# Values estimated by a neural network for possibly hypothetical materials

When a (001) slab of Be7Ta8HfY8O41 (C2/c) is calculated with ML-r²SCAN, the ionisation energy is 6.60 eV.

We ran ML-r²SCAN on the (100) surface of Ca2(CH2O2N)(BO3) (Ama2) and found that its ionisation energy is 6.00 eV.